Estimates for ideal, clean interfaces

Pnma Sr3GeO(100) on P4/nmm LaOF(100) by ML-predicted r2SCAN+rVV10 → interfacial work of separation 1.32 J/m^2
P6/mmm BaAg5(0001) on P63/mmc Zr2InN(0001) by ML-predicted r2SCAN+rVV10 → interfacial work of separation 2.98 J/m^2